ML estimates for known or invented materials:

## monoclinic Ba2Ca2AlInCu2Pt2 in C2/m
ML-r2SCAN results
shear modulus G: 16.2 GPa